PtTe2 on top of H-terminated diamond (001) was studied in ML-r2SCAN with HSE06 band edges (remark: this method failed a lab check), where its Schottky barrier to the conduction band equals 4.84 eV.
WSi2 on top of In2AsP (001) was studied in ML-r2SCAN with HSE06 band edges (remark: this method failed a lab check), where its Schottky barrier to the conduction band equals -0.03 eV.